Surrogate-model predictions (not simulated directly).

InGaRhS4 [Imma] by ML-DFT-r2SCAN → ρ(300 K) 101 micro-ohm cm